Approximate values from a learned model for known or invented materials.

amorphous Sr0.5Si0.5O1.29N0.14 on 4H-SiC
functional: ML-r2SCAN with hybrid band edges
remark: a learned potential made the glass; this method failed a lab check
electron barrier: 1.31 eV

ZnTe4As2 [P-1]
functional: ML-r2SCAN+rVV10
shear modulus: 12.7 GPa

ZrNb₂Cu₆ [P2₁/m], (001) surface
functional: ML-RPBE
adsorption energy of OH by RPBE: -0.79 eV

melt-quenched amorphous Al₀.₄₅Hf₀.₃₃Sc₀.₂₂O₁.₆₆
functional: ML-r2SCAN+rVV10
remark: a learned potential made the glass
Young's modulus: 148 GPa

KTaSeS [P6₃mc], neutral missing S atom (VS), S-rich conditions
functional: ML-HSE06+D3
defect formation energy: 4.35 eV

CuPd(110) on Ta-terminated TaN(0001) (tungsten carbide structure)
functional: ML-r2SCAN+rVV10
remark: this method failed a lab check
work of separation: 5.15 J/m²

TiHfO4 [R-3m]
functional: ML-DFT-r2SCAN
estimated band gap: 3.07 eV

NbPt₂ contact to AlGaN₂(0001)
functional: ML-DFT-r2SCAN
interface energy: 1.87 J/m²

AgNbO₃/PbHfO₃ heterojunction on SrZr₀.₇₅Hf₀.₂₅O₃(001)
functional: an ML model of a dielectric-dependent hybrid+SOC
remark: this method failed a lab check
electron barrier from the first layer into the second: 1.25 eV

GaSb/In0.1875Ga0.8125N on InN(0001)
functional: ML-HSE06+SOC
remark: this method failed a lab check
electron barrier from the first layer into the second: -0.63 eV

Cd₄MnSe₅ [I-4], Cdᵢ diffusion, ion charge: 1, path: the easiest
functional: ML-HSE06 on a learned potential's paths
migration barrier: 0.55 eV

Fm-3m PbTe(100) on R-3m Sr3P2O8(0001)
functional: ML-r2SCAN+rVV10
remark: this method failed a lab check
work of separation: 0.39 J/m²

Sn₂Hg₂BiRh₃C₂ [P-6m2], vacancy-mediated C self-diffusion, path: the easiest
functional: ML-r2SCAN on a learned potential's paths
migration barrier: 2.32 eV

Er on 4H-SiC(0001)
functional: ML-r2SCAN with HSE06 band edges
remark: this method failed a lab check; 4f levels left out
electron barrier: 1.20 eV

ordered Sn₂.₅Ge₀.₅Sb [I4/mcm]
functional: ML-DFT-r2SCAN
shear modulus: 23.4 GPa

melt-quenched amorphous tungsten silicon boron zirconium oxynitride (W₀.₃₄Si₀.₂₉B₀.₂₄Zr₀.₁₃O₀.₉₉₇N₀.₈₁₆)
functional: ML-r2SCAN+rVV10
remark: a learned potential made the glass
formation energy: -1.88 eV/atom